# Learned estimates of DFT results for possibly hypothetical materials (not calculations)

We ran ML-HSE06 with spin–orbit coupling on In0.3125Al0.5625Ga0.125N/Al0.5625Ga0.4375N on GaN(0001) (remark: this method failed a lab check) and found that its conduction-band edge of Al0.5625Ga0.4375N above that of In0.3125Al0.5625Ga0.125N is 0.99 eV.

We ran ML-r²SCAN on LuBi16Sc15O48 (R3) and found that its bulk modulus B0 is 91 GPa.

We ran ML-r²SCAN on the (100) Y3PtZn3 surface (Imm2, orthorhombic) and found that its work function is 3.50 eV.

When the (311) HfZrIr surface (Fmmm, orthorhombic) is calculated with ML-r²SCAN, the work function is 3.97 eV.

We ran ML-r²SCAN on the (100) CsNa3P4O12·4H2O surface (Imm2, orthorhombic) and found that its VBM depth below vacuum is 7.07 eV.

When Cr3InAg4Cl16 (C2/c, monoclinic) is calculated with ML-r²SCAN+rVV10, the effective mass (holes) is 4.6 m_e.

When a Zn_Al center in ordered Ga0.875Al0.125As (F-43m, cubic) is calculated with an ML model of the study of a defect (r²SCAN, against HSE06's band edges) (remark: further charges may be stable), the ΔEf of the defect at midgap under optimal growth conditions for its formation is -0.19 eV.

When the (001) ScVO4 surface (I4_1/a, tetragonal) is calculated with ML-r²SCAN+rVV10, the VBM depth below vacuum is 8.10 eV.

We ran ML-r²SCAN on the (0001) La2WO6 surface (P-3m1, trigonal) and found that its VBM depth below vacuum is 6.01 eV.

We ran ML-r²SCAN on Si in dilute solid solution in V (Pm-3n, cubic) and found that its enthalpy of dissolution of the solute from its elemental form is -1.68 eV.

We ran ML-r²SCAN+rVV10 with HSE06 band edges on the hexagonal LaBr3(10-10)/rhombohedral GeSb2Te4(0001) interface and found that its valence-band edge of LaBr3 above that of GeSb2Te4 is -3.10 eV.

When migration of the Se vacancy in YRh3Se6 (Ia-3, cubic) (ion charge: -2, path: the easiest) is calculated with ML-HSE06 on a learned potential's paths, the activation energy for migration is 1.16 eV.